Estimates, from a fitted model

# ML-estimated band gap [eV]; ML-estimated static dielectric constant; ML-estimated Debye temperature Θ_D [kelvins]; ML-estimated high-frequency dielectric constant; ML-estimated melting point [kelvins]
CrEu$_2$SbN$_2$O$_{10}$ = 2.0 12 342 4.01 1200
Ag$_3$NaGe$_3$S$_8$ = 2.5 9 223 5.6 910
Be2.88Sb2Zn0.12 = 0.72 20 329 12.9 1300
Cs$_2$SnAs$_2$S$_6$ = 2.1 14 175 5.2 790
Si0.94Sn0.06Hg4S6 = 2.0 19 172 7.1 1000
RbCl0.9Br0.1 (space group Pm-3m) = 7.9 5.0 168 2.23 940
Y$_{0.89}$Dy$_{0.11}$VO$_4$ = 3.7 11 464 3.94 2000
Cu$_2$ZnSn$_{0.22}$Si$_{0.78}$S$_4$ = 2.5 9 345 6.2 1300
Mo0.1Ru0.9O2 = 0.58 19 544 13.4 1700
AlSbSe$_3$O = 1.9 11 191 6.0 960
RbPd2O3 = 1.1 8 230 5.1 1200
La$_5$As$_2$S$_9$F$_3$ = 2.6 16 278 5.7 1400
Cs$_{3.8}$K$_{0.2}$PbCl$_6$ = 4.3 9 127 2.78 870
Li0.1Zn1.21Ge0.79Ga0.9N3 (space group P63mc) = 3.0 10 575 4.97 1800
BeLi$_2$GeTe$_4$ = 1.2 10 202 7.0 970
CdTiBr3 (space group Pnma) = 1.6 10 147 4.32 790